Predictions of a model fitted to DFT for known or invented materials (not calculations)

We ran ML-r2SCAN+rVV10 with HSE06 band edges on Sn vacancy in SnS2 (P21/c) (remark: further charges may be stable) and found that its transition level above valence band (+1/0) is 0.95 eV. We ran ML-r2SCAN with HSE06 band edges on interstitial H in WO3 (Pbcn) (remark: further charges may be stable) and found that its transition level above valence band (+1/0) is 2.90 eV. We ran ML-r2SCAN+rVV10 with HSE06 band edges on an interstitial Li atom in Ag3SbSe2S2 (C2) (remark: further charges may be stable) and found that its transition level above valence band (+1/0) is 1.05 eV. We ran ML-r2SCAN with HSE06 band edges on S incorporated on the N sublattice in MgB9N (R-3m) (remark: further charges may be stable) and found that its transition level above valence band (+1/0) is 2.37 eV. We ran ML-r2SCAN with HSE06 band edges on Al incorporated on the Si sublattice in sanbornite (BaSi2O5) (remark: further charges may be stable) and found that its transition level above valence band (+1/0) is 0.26 eV. We ran ML-HSE06 on Br incorporated on the Te sublattice in ordered CdTe0.75Se0.25 (R3m) (remark: further charges may be stable) and found that its transition level above valence band (+1/0) is 1.21 eV. When a S vacancy defect in Sr2GeS4 (Pnma) is calculated with ML-r2SCAN with HSE06 band edges (remark: further charges may be stable), the transition level above valence band (+1/0) is 1.29 eV. We ran ML-r2SCAN with HSE06 band edges on interstitial H in CaInF5 (C2/c) (remark: further charges may be stable) and found that its transition level above valence band (+1/0) is 5.51 eV. We ran ML-r2SCAN with HSE06 band edges on interstitial Sc in Y2ScTaPd2O11 (C2/c) (remark: further charges may be stable) and found that its transition level above valence band (+1/0) is 2.13 eV. When Mo incorporated on the vanadium sublattice in bismuth vanadium oxide (BiVO4) (I4_1/amd) is calculated with ML-r2SCAN with HSE06 band edges (remark: further charges may be stable), the transition level above valence band (+1/0) is 3.07 eV. When Ni incorporated on the Cu sublattice in CuIn2PS2 (I-4m2) is calculated with ML-HSE06 (remark: further charges may be stable), the transition level above valence band (+1/0) is 0.67 eV. We ran ML-r2SCAN with HSE06 band edges on F vacancy in Cs2NaScF6 (Fm-3m) (remark: further charges may be stable) and found that its transition level above valence band (+1/0) is 7.02 eV. When N incorporated on the O sublattice in rock salt MgO is calculated with ML-r2SCAN with HSE06 band edges (remark: further charges may be stable), the transition level above valence band (+1/0) is 1.21 eV. We ran ML-r2SCAN with HSE06 band edges on Nb incorporated on the Sn sublattice in titanium tin oxide (TiSnO4) (I4_1md) (remark: further charges may be stable) and found that its transition level above valence band (+1/0) is 3.05 eV. We ran ML-HSE06 on vanadium incorporated on the Zn sublattice in ordered ZnTe0.5Se0.5 (P3m1) (remark: further charges may be stable) and found that its transition level above valence band (+1/0) is 0.55 eV. We ran ML-r2SCAN+rVV10 with HSE06 band edges on antisite S on the Zn sublattice in zinc aluminum sulfide (Zn5Al2S8) (C2) (remark: further charges may be stable) and found that its transition level above valence band (+1/0) is 0.74 eV.